Ga$_2$InRhO$_6$ (P2$_1$/m) | ML-HSE06 | estimated band gap 2.72 eV